Estimates from a network trained on simulations for possibly hypothetical materials:

Crystal & Functional & Remark & W_adh (upper limit 2 × metal surface energy) [J/m2] \\
\hline
Ir (111) on a MoO2 (100) substrate & ML-r²SCAN+rVV10 & this method failed a lab check & 1.82 \\
Sr (111) on a V-terminated VB2 (0001) substrate & ML-r²SCAN+rVV10 & this method failed a lab check & 0.87 \\
Ga (010) on a WO3 (010) substrate & ML-r²SCAN+rVV10 & this method failed a lab check & 0.83 \\
Pd(111) on TaN(11−20) (ε-TaN structure) & ML-r²SCAN+rVV10 & this method failed a lab check & 2.65 \\
Mo (110) on a MoSi2 (101) substrate & ML-r²SCAN+rVV10 & this method failed a lab check & 4.68 \\
Rh (111) on a N-terminated Ta2N (0001) substrate & ML-r²SCAN+rVV10 & this method failed a lab check & 2.73 \\
Au (111) on a La-terminated La2SiO5 (010) substrate & ML-r²SCAN+rVV10 & this method failed a lab check & 0.74 \\
Pt3Sn(111) on GeO2(0001) (quartz structure) & ML-r²SCAN+rVV10 & this method failed a lab check & 0.390 \\
Pt3Sn (111) on a VSi-terminated V3Si (001) substrate & ML-r²SCAN+rVV10 & this method failed a lab check & 3.37 \\
AgMg (110) on an ε-TaN-structured TaN (10−11) substrate & ML-r²SCAN+rVV10 & this method failed a lab check & 2.09 \\
NiAl (110) on a Si-terminated La2SiO5 (010) substrate & ML-r²SCAN+rVV10 & this method failed a lab check & 0.88 \\
Ni(111) on LiCl(110) (rock salt structure) & ML-r²SCAN+rVV10 & this method failed a lab check & 0.67 \\
Hf(0001) on CaO(110) (rock salt structure) & ML-r²SCAN+rVV10 & this method failed a lab check & 2.18 \\
Cu3Au(111) on TiSi(210) (FeB structure) & ML-r²SCAN+rVV10 & this method failed a lab check & 2.76 \\
Li (110) on a LaScO3 (100) substrate & ML-r²SCAN+rVV10 & this method failed a lab check & 1.10 \\
K (110) on an YF3 (001) substrate & ML-r²SCAN+rVV10 & this method failed a lab check & 0.265 \\
CuPd (110) on a TaSi2 (11−21) substrate & ML-r²SCAN+rVV10 & this method failed a lab check & 3.80 \\
Mg (0001) on a CdF2 (110) substrate & ML-r²SCAN+rVV10 & this method failed a lab check & 1.25 \\
Ce (111) on a Ti-terminated Ti3SiC2 (0001) substrate & ML-r²SCAN+rVV10 & this method failed a lab check & 3.02 \\
TiAl (101) on a Ta2O5 (110) substrate & ML-r²SCAN+rVV10 & this method failed a lab check & 1.74 \\
Nb (110) on a BeO (10−10) substrate & ML-r²SCAN+rVV10 & this method failed a lab check & 1.06 \\
Cu (001) on a LaOCl (001) substrate & ML-r²SCAN+rVV10 & this method failed a lab check & 0.490 \\
Pt3Sn (111) on an α-silicon nitride-structured Si3N4 (0001) substrate & ML-r²SCAN+rVV10 & this method failed a lab check & 2.01 \\
Ni (001) on a CaF2 (111) substrate & ML-r²SCAN+rVV10 & this method failed a lab check & 0.59 \\
Rh(001) on WSi2(101) (molybdenum disilicide structure) & ML-r²SCAN+rVV10 & this method failed a lab check & 5.2 \\
Cd(0001) on Y2Si2O7(111) (thortveitite structure) & ML-r²SCAN+rVV10 & this method failed a lab check & 0.486 \\
Ni(111) on Ta2C(0001) (anti-CdI2 structure) & ML-r²SCAN+rVV10 & this method failed a lab check & 4.91 \\
TiAl (101) on a Si-terminated W5Si3 (110) substrate & ML-r²SCAN+rVV10 & this method failed a lab check & 3.40 \\
Y(0001) on TiO2(101) (anatase structure) & ML-r²SCAN+rVV10 & this method failed a lab check & 2.17 \\
Ru (0001) on a MgO (001) substrate & ML-r²SCAN+rVV10 & this method failed a lab check & 0.89 \\
Cd (0001) on an IrO2 (110) substrate & ML-r²SCAN+rVV10 & this method failed a lab check & 0.99 \\
K(110) on SnO2(101) (rutile structure) & ML-r²SCAN+rVV10 & this method failed a lab check & 0.314 \\